Estimates, from a fitted model

For each compound: ML-estimated index of refraction; ML-estimated E_g [eV]; ML-estimated total thermal conductivity [W/m·K]
rhombohedral Zr3Nd2S9O36 (space group R-3c), 1.68 5.51 2.2
Ca3Mn1.3Ru0.7O7, 2.39 1.02 2.4
MgSe0.97S0.03, 2.44 4.56 3.6
Ba3Fe2Hf3O12, 2.10 2.33 3.0
CsHoSe2O8, 1.65 4.88 1.9
V3Fe3CaO13, 2.19 1.71 3.3
Nb3BaNCl15F7, 1.77 2.84 0.78
Dy2ZrO5, 2.00 4.86 3.5
Pt3Co3GdI3Br21, 2.41 1.85 0.8
V2TiO7, 2.15 2.35 3.9
CaSb, 3.33 0.45 2.1
Na2Hg3H4WS9, 2.30 2.44 0.62
Ga4Zn3Li6O12, 1.77 4.68 10
Rb3La(TaO4)2, 1.83 4.74 1.3
Ni0.1Fe0.9N, 3.73 0.69 17
Sr2TbBr7, 1.84 4.99 0.55
F2, 1.41 6.13 2.3
Mg0.063Zr0.063Al0.2622Ga0.6118N, 2.28 3.87 9
LaAgTe2, 3.37 1.18 0.9
NaCaBr3(H2O)2 (space group Pnma), 1.66 5.82 1.0
Rb2NiCl4H4O2, 1.60 3.93 1.0
In0.5Bi0.5BO3, 1.99 3.42 2.7
EuBr3 (europium tribromide), 2.08 2.45 1.1
KFeH4Cl3O2 (space group Pnma), 1.61 3.41 1.3